Formula  Symmetry  Case  Theory  Lattice thermal diffusivity α$_{L}$ [mm²/s]
Ba2ZnHfS5  Cmc21  at 300 K  ML-r2SCAN+rVV10  1.20
SnSe  P213  at 300 K  ML-r2SCAN+rVV10  0.83
In$_{24}$Al$_{7}$BN$_{32}$  P1, #1  at 300 K  ML-r2SCAN+rVV10  10.4
BaMo$_{6}$O$_{12}$  P4/n, #85  at 300 K  ML-DFT (r2SCAN)  1.81
Sc$_{2}$P$_{3}$O$_{9}$F$_{3}$  P6$_{3}$/m, #176  at 300 K  ML-DFT (r2SCAN)  0.61
GdTaO$_{4}$  P2$_{1}$/c, #14  at 300 K  ML-DFT (r2SCAN)  1.30
tondiite Cu$_{3}$Mg(OH)$_{6}$Cl$_{2}$  -  at 300 K  ML-DFT (r2SCAN)  2.75
HgCd$_{7}$S$_{8}$  F$\bar{4}$3m, #216  at 300 K  ML-r2SCAN+rVV10  1.85
Sc$_{2}$MgPtO$_{6}$  R$\bar{3}$, #148  at 300 K  ML-DFT (r2SCAN)  4.4
CaMgGe$_{2}$N$_{4}$  C2/c, #15  at 300 K  ML-DFT (r2SCAN)  2.31
Sc$_{4}$UGa$_{2}$O$_{12}$  C2/m, #12  at 300 K  ML-r2SCAN+rVV10  2.55
Cs$_{3}$AuSn$_{4}$  Pmmn, #59  at 300 K  ML-DFT (r2SCAN)  0.42